## CoAl(110) on top of thortveitite-type Sc2Si2O7(110)
ML-r2SCAN+rVV10 with HSE06 band edges results
electron barrier: 1.88 eV

## Pd(001) on MgF2(101) (rutile structure)
ML-r2SCAN+rVV10 with HSE06 band edges results
electron barrier: 3.79 eV

## Ba(110) on top of orthorhombic perovskite-type LaScO3(100)
ML-r2SCAN+rVV10 with HSE06 band edges results
electron barrier: 1.26 eV

## Rh(111) on top of Zr-terminated orthorhombic perovskite-type CaZrO3(010)
ML-r2SCAN+rVV10 with HSE06 band edges results
electron barrier: 2.71 eV